ML estimates for real and hypothetical materials (not first-principles results):

[ML-r2SCAN+rVV10] Na2Ca2SiTe in R-3m, neutral Te vacancy: change in net magnetic moment per vacancy = 0.003 μ_B
[ML-r2SCAN+U] FeIrSe₅ in No. 62, v_{Fe}⁰ defect: change in net magnetic moment per vacancy = 1.796 μ_B
[ML-r2SCAN+rVV10] AgAsLa₂Pb₂S₃ in No. 187, v_{Ag}⁰ defect: change in net magnetic moment per vacancy = 0.003 μ_B
[ML-r2SCAN] Sc2B2C3 in Pmma, neutral C vacancy: change in net magnetic moment per vacancy = 0.000 μ_B